Approximate values: calculated results with some random noise added.

Based on approximate HSE06 hybrid DFT, the ΔE_seg (bulk Ge → interface) for Na in an interfacial interstitial site of the Si0.5Ge0.5/Ge(001) heterostructure (1.55×10¹⁴ per cm²) (remark: the alloy is an ordered stand-in) is estimated at about -0.09 eV.
In approximate r2SCAN meta-GGA, the ΔE_seg (bulk Ge → interface) associated with Bi substituting for Ge or Si at the interface of Ge grown on Si0.25Ge0.75(001) (1.59×10¹⁴ per cm²) (remark: the alloy is an ordered stand-in) is -0.03 eV.
The approximate r2SCAN meta-GGA data give the impurity segregation energy (interface minus bulk Al0.25Ga0.75N) for Sc substituting for Al or Ga at the Al0.25Ga0.75N/GaN(0001) interface (0.95×10¹⁴ per cm²) as about 0.0 eV.
Question: For Ge substituting for Ga or In at the In0.5Ga0.5P/GaAs(001) interface (0.78×10¹⁴ per cm²), what is the impurity segregation energy (interface minus bulk GaAs) in approximate r2SCAN meta-GGA? Answer: 0.01 eV.
System: H in an interfacial interstitial site of the Si0.75Ge0.25/Si(001) heterostructure (1.69×10¹⁴ per cm²) (remark: the alloy is an ordered stand-in); functional: approximate r2SCAN meta-GGA; ΔE_seg (bulk Si → interface): about -0.02 eV.
